# Values estimated by a neural network for known or invented materials (not calculations)

1. ZrRuTe (Pnma): ML-r²SCAN unscreened plasma energy of free electrons 1.62 eV
2. IrTaTi2 (P4/mmm): ML-r²SCAN unscreened plasma energy of free electrons 4.87 eV
3. Sn5GaTi (P4/mmm): ML-r²SCAN unscreened plasma energy of free electrons 5.08 eV
4. Co4NiTi5 (P4/mmm): ML-r²SCAN unscreened plasma energy of free electrons 3.91 eV